Approximate values from a learned model for known or invented materials.

Cr₂MoPt₂Rh₁₃ (P4₂/mmc, No. 131) by ML-PBEsol → intrinsic resistivity at 300 K 15.3 uOhm cm
zirconium carbide (P6̄m2, No. 187) by ML-r2SCAN → intrinsic resistivity at 300 K 26.4 uOhm cm
ErNi4N (P6/mmm) by ML-r2SCAN → intrinsic resistivity at 300 K 33.2 uOhm cm
ScInB₂SbIr₃ (R3m, No. 160) by ML-PBEsol with spin–orbit coupling → intrinsic resistivity at 300 K 45.8 uOhm cm
Pd₄Cu₃H₃ (R3, No. 146) by ML-r2SCAN → intrinsic resistivity at 300 K 9.7 uOhm cm
BaPd₂Rh (I4, No. 79) by ML-r2SCAN → intrinsic resistivity at 300 K 61 uOhm cm
Pr₃Cu₄Au₄ (Pbcn, No. 60) by ML-r2SCAN → intrinsic resistivity at 300 K 52 uOhm cm
Ba₈NiPd₂ (C2/m, No. 12) by ML-PBEsol with spin–orbit coupling → intrinsic resistivity at 300 K 86 uOhm cm
V₃Zn₃Ga₂Fe₃ (Pm3̄m, No. 221) by ML-PBEsol → intrinsic resistivity at 300 K 59 uOhm cm
Ba₂Cu₂C₃ (P3̄m1, No. 164) by ML-PBEsol with spin–orbit coupling → intrinsic resistivity at 300 K 36.8 uOhm cm
LaCoAl₂ (Cmcm, No. 63) by ML-r2SCAN → intrinsic resistivity at 300 K 47 uOhm cm
La₆Y₂Co₂Sb₅ (P4/nmm, No. 129) by ML-PBEsol with spin–orbit coupling → intrinsic resistivity at 300 K 95 uOhm cm